Estimates for ideal, clean interfaces

ML-r²SCAN+rVV10 predicts that Cmcm BaPd(010) on I4/mmm NbGa3(001) has an ideal work of separation (W_sep) of 1.31 J/m2. ML-r²SCAN+rVV10 predicts that tetragonal Ta₅Si₃(110) on scheelite HfGeO₄(001) (remark: this method failed a lab check: work of separation) has an ideal work of separation (W_sep) of 2.47 J/m2. ML-r²SCAN+rVV10 gives C2/m Pt3Si(10-1) on Im-3m Li(110) an ideal work of separation (W_sep) of 2.86 J/m2. ML-r²SCAN+rVV10 predicts that AgMg(110) on MgF2(110) (rutile structure) (remark: this method failed a lab check: a work of adhesion's change between two substrates) has a separation work of 0.61 J/m2.